Estimates, from a fitted model

For each compound: ML-estimated band gap [eV]; ML-estimated static dielectric constant; ML-estimated thermal conductivity [W/mK]; ML-estimated Debye θ [kelvin]
Rb<sub>4</sub>Sn<sub>3</sub>PbCl<sub>12</sub>: 2.8 21 0.44 160
AgBiBr<sub>4</sub>: 2.4 17 0.25 120
NaCr<sub>3</sub>Se<sub>2.5</sub>S<sub>2.5</sub>: 1.0 12 2.3 300
La<sub>2</sub>CdTe<sub>4</sub>: 1.2 15 0.9 170
Nb<sub>7</sub>I<sub>10</sub>O<sub>24</sub>: 1.9 17 2.2 250
HgIn<sub>2</sub>S<sub>3.2</sub>Te<sub>0.8</sub>: 1.7 13 1.0 180
Rb2FeF4: 4.2 7.0 1.5 280
MgBi<sub>2</sub>Se<sub>4</sub>: 0.59 72 0.9 190